Source of all values: a machine-learned model estimating the named method's output, not calculations or measurements. Some random noise has been added.

The binding energy (neutral pair from neutral constituents, > 0 is attractive) obtained with ML-HSE06 for a defect pair of a F dopant on a Se site and a S interstitial in 2H-WSe₂ is 2.26 eV.
If ML-HSE06 is used for a dopant-vacancy complex of composition Se2V in elemental silicon with one Ru atom in an interstitial position attached (remark: all defects neutral), the resulting stepwise interstitial binding energy is about 1.88 eV.
For the minimum segregation energy (interface minus semiconductor interior, at the most favourable site) of interstitial Ru at the interface of germanium (100) with an overlayer of indium (body-centred tetragonal) (remark: an idealized interface), ML-r2SCAN yields -2.2 eV.
The table lists the ML-r2SCAN work of separation after relaxation for the tantalum (110)/palladium silicide (10-11) interface with N at a dose of 3.5e14 cm^-2 (remark: not checked against measurements) as 2.5 J m⁻².
For an interface between platinum digermanide and silicon (110) containing Ge substituting for Si (remark: an idealized interface), the segregation energy (final minus initial energy as the dopant leaves the semiconductor interior for the best interface site) at the ML-r2SCAN level of theory is about -0.1 eV.
Here the relaxed work of separation (impurity left on the energetically preferred surface) for iridium (111) deposited over an amount of N equivalent to 0.15 ML on quartz-type germanium dioxide (0001) (remark: this method failed a lab check: a work of adhesion's change between two substrates) is given by ML-r²SCAN+rVV10 as 0.5 J m⁻².
For a system consisting of ruthenium (0001) bonded to Sr-terminated strontium stannate (010) with 3.1e14 C atoms per square centimetre in between (remark: this method failed a lab check: a work of adhesion's change between two substrates), the ML-r²SCAN+rVV10 relaxed separation energy per unit area is about 1.2 J m⁻².
The ML-r2SCAN value of the work of separation (relaxed, with the impurity staying on whichever surface gives the lower energy) for tetragonal zirconia-type zirconia (101) covered first with 4.4 B atoms per square nanometre and then with iridium (111) (remark: not checked against measurements) is about 1.7 J m⁻².
For the binding energy (energy released when two neutral defects form a neutral pair) for Ba on the Mo sublattice and As at a site normally held by Mo side by side in molybdenum disulfide monolayer, the ML-HSE06 value is about 1.49 eV.
For Ba on Be's site next to interstitial Cu in wurtzite BeO (P63mc), the E_bind for neutral pair from neutral constituents (positive = bound) at the ML-HSE06 level of theory is about 1.4 eV.
The ML-r²SCAN+rVV10 functional places the relaxed work of separation (impurity left on the energetically preferred surface) for the platinum (001)/O-terminated PdCoO2 (0001) stack with F at a dose of 1.1e15 cm^-2 between the layers (remark: this method has passed no lab check, and failed one on pairs that react) at 0.3 J m⁻².
The interstitial-to-cluster binding energy for Mo at an interstitial site trapped by the BeV cluster in diamond-cubic Ge (remark: all defects neutral), according to ML-HSE06, is about 2.7 eV.
Turning to the ruthenium aluminide (110)/Sr-terminated strontium hafnate (101) boundary decorated with F at 0.60 monolayer coverage (remark: not checked against measurements), the ML-r2SCAN relaxed work of adhesion amounts to 1.23 J m⁻².
Based on ML-r2SCAN, the segregation energy per atom (most stable interface position minus a position inside the semiconductor) for one Hf atom in an interstitial position sitting between the Rh2Sn (relaxed from COD 1522864) film and the silicon (111) surface (remark: an idealized interface) is estimated at -3.0 eV.
For a complex of one vacancy and one Bi and three Te on adjoining lattice sites in diamond-cubic germanium, the total binding energy (energy released on assembling the neutral cluster from isolated neutral defects) expected from ML-HSE06 is 8.20 eV.
